| Formula | Symmetry | Functional | Remark | ω_max(Γ) [1/cm] |
|---|---|---|---|---|
| orthorhombic La2NI3 | Ibam | ML-r2SCAN meta-GGA | without LO-TO splitting | 481 |